A machine-learned model estimated all of the following values to approximate the stated functional; they are not calculations or measurements. Some random noise has been added.

At the ML-predicted HSE06 level, the pair stabilization energy (energy saved by combining two neutral defects into a neutral complex) for Cl substituting for Te adjacent to a single Be atom replacing Cd in zinc-blende CdTe is 0.2 eV.
For a system consisting of a single H atom replacing C in the first coordination shell of a single Ru atom replacing Si in 4H-SiC, the ML-predicted HSE06 neutral binding energy (referenced to the two isolated neutral defects, positive if pairing is favoured) is 2.37 eV.
Based on ML-predicted HSE06, the pair stabilization energy (energy saved by combining two neutral defects into a neutral complex) for Pt at an interstitial site paired with the Au interstitial at nearest-neighbour distance in BAs is estimated at 2.1 eV.
In this work, the pair binding energy (neutral charge states, negative if unbound) for Ba substituting for Si and the H interstitial in adjacent positions in the 4H-SiC lattice at the ML-predicted HSE06 level is 2.5 eV.
This section concerns an interstitial Cl atom paired with Cd on the Al sublattice at nearest-neighbour distance in Al2O3 (C2/m), whose neutral complex binding energy in ML-predicted HSE06 is 2.1 eV.
The ML-predicted HSE06 value of the binding energy (separated minus paired, all defects neutral) for a complex of Te on the O sublattice and Zn at a site normally held by Ce at nearest-neighbour separation in fluorite CeO2 is 4.45 eV.
The ML-predicted HSE06 result for the neutral binding energy (referenced to the two isolated neutral defects, positive if pairing is favoured) of substitutional P on the Ti site next to Cd on the Sr sublattice in tetragonal SrTiO3 is 0.6 eV.
Q: What is the ML-predicted HSE06 binding energy (cost of moving the two defects far apart, all species neutral) for a vacancy on the O sublattice with a single Nb atom replacing Ga as its nearest neighbour in InGaZnO4 (P2/m)? A: about -0.2 eV.
The ML-predicted HSE06 data give the neutral-state binding energy for vanadium at an interstitial site adjacent to a single Nb interstitial in rutile GeO2 as 0.59 eV.
